At the ML-r2SCAN+rVV10 with HSE06 band edges level, monolayer InSe on ZrSiSe (remark: this method failed a lab check) shows an Ec − EF at the interface of 0.83 eV.
At the ML-r2SCAN+rVV10 with HSE06 band edges level, a Pt₃Sn(111) contact to MoSi₂N₄ monolayer (remark: this method failed a lab check) shows an Ec − EF at the interface of 0.95 eV.
At the ML-r2SCAN+rVV10 with HSE06 band edges level, a tantalum diselenide contact to gallium telluride monolayer (remark: this method failed a lab check) shows an Ec − EF at the interface of 1.66 eV.
At the ML-r2SCAN+rVV10 with HSE06 band edges level, monolayer PdS2 on Mg(0001) (remark: this method failed a lab check) shows an Ec − EF at the interface of 0.75 eV.